Machine-learning estimates, not calculations

Q: What does ML-estimated HSE06 hybrid DFT give for a B dopant on a C site adjacent to Cu at an interstitial site (B_C–Cu_i) in 3C-silicon carbide in F-43m, no. 216 (remark: shallow levels aren't counted)?
A: The (+/0) defect level below the bottom of the conduction band is 1.92 eV.

Task: estimate the estimated HSE06 hybrid DFT result for a C dopant on a Ga site adjacent to a N dopant on an O site (C_Ga–N_O) in monoclinic gallium oxide (remark: shallow levels aren't counted).
Answer: (+/0) defect level below the bottom of the conduction band 2.32 eV

Q: What does estimated HSE06 hybrid DFT give for a N dopant on an O site adjacent to the O vacancy (N_O–V_O) in baddeleyite-type hafnium oxide (remark: shallow levels aren't counted)?
A: The (0/-) defect level below the bottom of the conduction band is 1.31 eV.

Q: What does ML-HSE06 hybrid DFT give for C on La's site next to Ti on La's site in hexagonal La2O3 in P-3m1 (remark: shallow levels aren't counted)?
A: The (5-/6-) defect level below the bottom of the conduction band is 0.51 eV.